Values estimated by a neural network for real and hypothetical materials (not calculations).

## amorphous Ga48Si36Zn16 oxide
ML-r2SCAN+rVV10 results
remark: a learned potential made the glass
ΔE_form: -2.32 eV atom⁻¹

## zircon-type ZrSiO4(110)/cubic InAs(110)
ML-r2SCAN+rVV10 with HSE06 band edges results
hole barrier from the film into the substrate: -3.93 eV

## triclinic Fr4Pd(PO4)2 [P-1, no. 2]
ML-r²SCAN results
elastic shear modulus: 9.5 GPa

## orthorhombic RaZnS2 [Pnma, no. 62]
ML-r2SCAN+rVV10 results
electron effective mass m*: 0.40 m_e

## monoclinic SrHfS3 [P21/m, no. 11]
ML-r²SCAN results
incompressibility: 54 GPa

## monoclinic La2Rh2Si(010) slab [C2/c, no. 15]
ML-BEEF-vdW, on RPBE's structures results
BEEF-vdW oxygen adsorption energy E_ads: -2.53 eV

## LaOs2 contact to AlGaN2(000-1)
ML-r²SCAN results
interfacial energy: 0.38 J m-2

## As(0001)/1L-PtS2
ML-r2SCAN+rVV10 with HSE06 band edges results
remark: this method failed a lab check
barrier height Φ_Bn: 0.43 eV